Estimated by a model fitted to DFT

Formula; Method; Remark; Result
tetragonal Sr2Nb5O9(001) covered by hexagonal WC(10-10); ML-predicted r2SCAN+rVV10; -; work per unit area to separate the interface into two free surfaces 2.84 J/m2
R-3m Pt3Te4(0001) on P213 PtAl(100); ML-predicted r2SCAN+rVV10; -; work per unit area to separate the interface into two free surfaces 1.21 J/m2
rhombohedral Y2C(0001) covered by rock-salt NbN(100); ML-predicted r2SCAN+rVV10; -; work per unit area to separate the interface into two free surfaces 2.37 J/m2
cubic NbO(100) covered by orthorhombic PtGe2(101); ML-predicted r2SCAN+rVV10; -; work per unit area to separate the interface into two free surfaces 2.94 J/m2
Fm-3m Pt(110) on P63/mmc Ti2AlN(0001); ML-predicted r2SCAN+rVV10; -; work per unit area to separate the interface into two free surfaces 6.05 J/m2
P-3m1 PtSe2(0001) on P63/mmc LaSeF(0001); ML-predicted r2SCAN+rVV10; this method failed a lab check: work of separation; work per unit area to separate the interface into two free surfaces 0.23 J/m2
I41/amd YSi2(001) on Fm-3m CaSe(100); ML-predicted r2SCAN+rVV10; this method failed a lab check: work of separation; work per unit area to separate the interface into two free surfaces 0.52 J/m2
rhombohedral ScBO3(10-14) covered by tetragonal TaRu(101); ML-predicted r2SCAN+rVV10; this method failed a lab check: work of separation; work per unit area to separate the interface into two free surfaces 1.49 J/m2
Fm-3m PbTe(110) on F-43m TiNiSn(110); ML-predicted r2SCAN+rVV10; -; work per unit area to separate the interface into two free surfaces 1.58 J/m2
cubic YPd3(100) covered by tetragonal Ti5Si4(001); ML-predicted r2SCAN+rVV10; -; work per unit area to separate the interface into two free surfaces 4.14 J/m2
Mo(110) on HfSi(210) (FeB structure); ML-predicted r2SCAN+rVV10; this method has passed no lab check, and failed one on pairs that react; reversible work per unit area to separate the interface into two free surfaces 4.09 J/m2
orthorhombic RuGa2(001) covered by hexagonal CaAgP(10-10); ML-predicted r2SCAN+rVV10; -; work per unit area to separate the interface into two free surfaces 2.25 J/m2
trigonal PtSe2(0001) covered by cubic Cu3Au(100); ML-predicted r2SCAN+rVV10; -; work per unit area to separate the interface into two free surfaces 1.47 J/m2
trigonal Sm2O2Se(01-11) covered by 4H SiC(10-10); ML-predicted r2SCAN+rVV10; -; work per unit area to separate the interface into two free surfaces 1.71 J/m2
BaO(001) covered by Al3Sc(111); ML-predicted r2SCAN+rVV10; this method failed a lab check: a work of adhesion's change between two substrates; reversible work per unit area to separate the interface into two free surfaces 0.82 J/m2
Pm-3m YPd3(110) on Fm-3m VN(100); ML-predicted r2SCAN+rVV10; -; work per unit area to separate the interface into two free surfaces 2.27 J/m2